Approximate values from a learned model for real and hypothetical materials (not first-principles results):

ML-r²SCAN+rVV10 with HSE06 band edges run on Au (110) contact to hexagonal MoTe2 (0001) (remark: this method failed a lab check) finished: electron injection barrier = 0.38 eV